Estimates, from a fitted model

For each compound: ML-estimated Debye temperature [kelvins]; ML-estimated melting point [kelvin]
Ge₂Ru₃Y, 380, 1900
Al2Ru0.96Rh0.04, 530, 1900
MnPSe, 310, 1200
EuNi2Rh2, 270, 1600
AlIn, 200, 580
Ru₇Sb₆Sr₄, 250, 1600
As₂Os₂Sr, 230, 1900
Ta₀.₉Sc₀.₁Al₃, 520, 1900
AsClKO₅V, 300, 890
Mo₄Sb₁₂Sc, 290, 1400
Ni₂S, 370, 1200
Cu5Si, 370, 1200
Os₁₂P₇Tb₂, 340, 2200
Sc3AlO6, 730, 2500
PbSe₂Sn, 180, 1200
MgNbNi₂, 300, 1400
BLaOSSe, 210, 1200
AuGe₃Yb, 220, 1000
Ge₃PdY, 280, 1200
CrMo₂Na₄O₁₀V, 420, 1300
Yb₀.₅Ca₀.₅Pd₂Al₃, 340, 1500
Ta2ZnN, 350, 2000
HfCdCu4, 300, 1300
CaHf2Cu4, 250, 1200
Fe₀.₈₇Ga₀.₁₃, 400, 1500
B₄Cu₅La₂, 370, 1500
Ir5Pb7, 160, 1100
SrPt₀.₆Ni₀.₄Bi₂, 170, 1200
Ge₂InPd₃, 230, 1100
Au₃Pt₅, 220, 1600
As₁₂LaRh₄, 350, 1500
Br₁₁ErGa₂Pd, 130, 550